Formula	Symmetry	System	Method	Remark	Charge-state transition level (0/+1) referenced to the VBM [eV]
Ga2CaO4	Fd-3m	O monovacancy (V_O)	ML-r2SCAN with HSE06 band edges	further charges may be stable	3.36
ZnY2BaS5	I4/mcm	Co substituting for Zn (Co_Zn)	ML-hybrid DFT (HSE06)	further charges may be stable	0.20
Al2S3	I41/amd	Ti on Al's site	ML-hybrid DFT (HSE06)	further charges may be stable	0.96
K3Se5	P1	Al substituting for K (Al_K)	ML-hybrid DFT (HSE06)	further charges may be stable	0.61
ordered CdSe0.25S0.75	R3m	S self-interstitial (S_i)	ML-hybrid DFT (HSE06)	further charges may be stable	0.25
W2CuBiO8	P-1	H in an interstitial position (H_i)	ML-hybrid DFT (HSE06)	further charges may be stable	1.56
AlGdAg2O4	Pmna	Si substituting for Gd (Si_Gd)	ML-DD-RSH-CAM	further charges may be stable	3.32
AlMg2AgS4	I-42m	Si substituting for Al (Si_Al)	ML-hybrid DFT (HSE06)	further charges may be stable	3.21